# Estimates from a network trained on simulations

At the ML-r²SCAN level, tetragonal MnRh$_5$Ir$_2$ (space group I4/mmm, No. 139) shows a bulk resistivity at room temperature of 17.1 micro-ohm cm.
According to ML-GGA-PBEsol, WIn3 (space group Pm-3m) has a bulk resistivity at room temperature of 29.6 micro-ohm cm.
According to ML-r²SCAN, Ti24Be6GeB3C18 (space group R-3m) has a bulk resistivity at room temperature of 28.2 micro-ohm cm.
At the ML-GGA-PBEsol level, monoclinic MoCrFe (space group P2$_1$/c, No. 14) shows a bulk resistivity at room temperature of 73 micro-ohm cm.
According to ML-r²SCAN, MgIrB (space group Pnma) has a bulk resistivity at room temperature of 29.7 micro-ohm cm.
According to ML-r²SCAN, TeIr13Se2 (space group C2) has a bulk resistivity at room temperature of 47 micro-ohm cm.
According to ML-r²SCAN, orthorhombic WRe$_3$C$_2$ (space group Pmn2$_1$, No. 31) has a bulk resistivity at room temperature of 21.4 micro-ohm cm.
According to ML-r²SCAN, triclinic SrGaIn$_4$ (space group P1, No. 1) has a bulk resistivity at room temperature of 38.0 micro-ohm cm.
According to ML-r²SCAN, hexagonal Sc$_5$Sb$_3$ (space group P6$_3$/mcm, No. 193) has a bulk resistivity at room temperature of 73 micro-ohm cm.
According to ML-GGA-PBEsol, cubic CaCrO$_3$ (space group Pm$\bar{3}$m, No. 221) has a bulk resistivity at room temperature of 47 micro-ohm cm.
At the ML-GGA-PBEsol level, orthorhombic VCrGe (space group Pnma, No. 62) shows a bulk resistivity at room temperature of 103 micro-ohm cm.
At the ML-r²SCAN level, cubic Hf$_4$CN$_3$ (space group Pm$\bar{3}$m, No. 221) shows a bulk resistivity at room temperature of 14.0 micro-ohm cm.